Estimates from a network trained on simulations for known or invented materials (not simulated directly)

crystal  symmetry  theory  reflectance (633 nm) [%]
Ru₈Ir₆V₇Mn  I4/mcm, tetragonal  ML-DFT (r2SCAN)  65.4